formula; symmetry; functional; n∞
PdH5; P-1, triclinic; ML-r2SCAN+rVV10 shifted to the HSE06 gap; 2.42